Approximate values: calculated results with some random noise added.

Modelling SiS$_{2}$ (100) on SrCaSi (001) with approximate r2SCAN+rVV10 with HSE06 band edges, one finds that the conduction band offset ΔE$_{c}$ (positive if lower in SrCaSi) is about -0.15 eV.
As for Ba$_{3}$P$_{14}$ (010) on SrTiO$_{3}$ (110), the conduction band offset ΔE$_{c}$ (positive if lower in SrTiO$_{3}$) with approximate r2SCAN+rVV10 with HSE06 band edges comes out at about 0.75 eV.
In approximate r2SCAN+rVV10 with HSE06 band edges, the conduction band offset ΔE$_{c}$ (positive if lower in GaN) associated with Pa-3 ZnSe2(100) on F-43m GaN(100) is about 1.17 eV.
The approximate r2SCAN+rVV10 with HSE06 band edges prediction for the conduction band offset ΔE$_{c}$ (positive if lower in Sc$_{2}$O$_{3}$) of CdP$_{2}$ (010) on Sc$_{2}$O$_{3}$ (100) is about -0.31 eV.
